Predictions of a model fitted to DFT for known or invented materials (not first-principles results).

With ML-r2SCAN+rVV10, we obtain for amorphous Hf61Al33Lu6 oxide (remark: a learned potential made the glass) an E-modulus of 151 GPa. Calculations on Mg4SSe3 (R-3m) with ML-r²SCAN yield a r2SCAN high-frequency relative permittivity of 5.6. Calculations on the (0001) facet of Al₂VHf₃N₂ (P3m1) with ML-r²SCAN yield a surface formation energy of 2.2 J m⁻². With ML-r²SCAN, we obtain for TaPd6 (R-3m) an E_f of -0.3 eV atom⁻¹. Calculations on WN deposited on c-BN(001) with ML-r²SCAN yield an interfacial energy σ of 1.3 J m⁻². Calculations on N vacancy in As3N5 (C2/c) with ML-HSE06 (remark: further charges may be stable) yield an ε(0/−) − Ev of 1.8 eV. With ML-r²SCAN, we obtain for a neutral Ca vacancy in CaZn2B2 (Fddd) (Ca-rich) a formation energy E_f of 3.2 eV. Calculations on MnSb4TeS6 (C2/m) with ML-r2SCAN+rVV10 yield a hole effective mass of 0.7 m₀.